compound  method  remark  density [g/cm³]
a-Se₀.₅₃Te₀.₃₈Sn₀.₀₉  ML-r2SCAN+rVV10  a learned potential made the glass  5.08
a-Hf₀.₇Zr₀.₂Si₀.₁O₂  ML-r2SCAN+rVV10  a learned potential made the glass  8.00
amorphous La49Al28B23 oxide  ML-r2SCAN+rVV10  a learned potential made the glass  4.89
amorphous As32Mn40Te28  ML-r2SCAN+rVV10  a learned potential made the glass  5.47
a-As₀.₆₅Se₀.₁₈S₀.₁₇  ML-r2SCAN+rVV10  a learned potential made the glass  4.18
amorphous Ta₀.₇₄B₀.₁₈Si₀.₀₈ alloy  ML-r2SCAN  a learned potential made the glass  14.66
amorphous Ge17Si18Te65  ML-r2SCAN+rVV10  a learned potential made the glass  4.81
a-W₀.₈₁Si₀.₁Zr₀.₀₉O₂.₈₁  ML-r2SCAN+rVV10  a learned potential made the glass  5.08
amorphous W53Si37Na10 oxide  ML-r2SCAN+rVV10  a learned potential made the glass  4.33
a-Ga₀.₆₁Si₀.₁₇Te₀.₁₆Ge₀.₀₆  ML-r2SCAN+rVV10  a learned potential made the glass  5.13
amorphous Y54Sr46 oxide  ML-r2SCAN+rVV10  a learned potential made the glass  4.70
amorphous Fe62La38 oxide  ML-r2SCAN+rVV10  a learned potential made the glass  5.77
amorphous B44Ta29K18Al9 oxide  ML-r2SCAN+rVV10  a learned potential made the glass  4.22
amorphous Zn33Sn32Si17Mo18 oxide  ML-r2SCAN+rVV10  a learned potential made the glass  5.42
a-Al₀.₉₁Ti₀.₀₉O₁.₅₄  ML-r2SCAN+rVV10  a learned potential made the glass  3.26
amorphous Si83Fe17 oxynitride with 35% N  ML-r2SCAN+rVV10  a learned potential made the glass  2.92
a-S₀.₅Te₀.₄₄W₀.₀₆  ML-r2SCAN+rVV10  a learned potential made the glass  4.32
a-Bi₀.₉₇P₀.₀₃O₁.₅₃  ML-r2SCAN+rVV10  a learned potential made the glass  8.25
amorphous aluminum calcium silicon oxynitride (Ca/(Al+Ca+Si) = 0.39, Si/(Al+Ca+Si) = 0.2, N/(N+O) = 0.31)  ML-r2SCAN+rVV10  a learned potential made the glass  2.95
a-Se₀.₄₄Sb₀.₃₈Al₀.₁₈  ML-r2SCAN+rVV10  a learned potential made the glass  4.92
a-Te₀.₆₆Ge₀.₂₁Se₀.₁₃  ML-r2SCAN+rVV10  a learned potential made the glass  5.26
a-Sr₀.₅₉Zr₀.₃₂Ge₀.₀₉O₁.₄₁  ML-r2SCAN+rVV10  a learned potential made the glass  4.69
amorphous Sr44B37Zn19 oxynitride with 15% N  ML-r2SCAN+rVV10  a learned potential made the glass  4.06
a-Si₀.₈₁Ge₀.₁₉Ox  ML-r2SCAN+rVV10  a learned potential made the glass  2.51